amorphous As82P18 oxynitride with 11% N was studied in ML-r²SCAN with HSE06's shift (remark: a learned potential made the glass; this method failed a lab check), where its estimated Tauc gap equals 4.20 eV.

Within ML-HSE06, Ca2ZrTeO6 (Fm-3m) is found to have an estimated bandgap of 2.81 eV.

A V(S)⁰ center in Ba3Hf4HgS12 (#107) (S-rich) was studied in ML-r2SCAN, where its E_form equals 1.18 eV.

Within ML-r2SCAN, Ca12MgSe3S10 (I4/mmm) is found to have a heat of formation of -2.37 eV per atom.